Estimates, from a fitted model

Table. ML-estimated bandgap [eV].
HgAl2Te4 is 1.8
Zr0.94Ti0.06S2 is 1.6
YbSc2Br3O3 is 3.2
WTmNaS4 is 1.3
hexagonal ZnErO3 (P6_3cm) is 3.8
Mg0.2Mn0.8SiN2 is 3.7
LiF0.97I0.03 is 11.1
GaNb3.6Ta0.4Se8 is 0.07
Ge0.2Te0.42Pb0.8Se0.58 is 0.35
Ag2Na4TeO6 is 2.3
Ba2H2Te2O9 is 3.7
NaSbP2O6 is 4.0
InAs0.9Bi0.1 is 0.22
Dy0.95Ga0.05SBr is 3.3
Li0.8Zn0.13Ga0.2Ge1.87N3 is 3.6
Mn0.33Zn0.67SiN2 is 3.9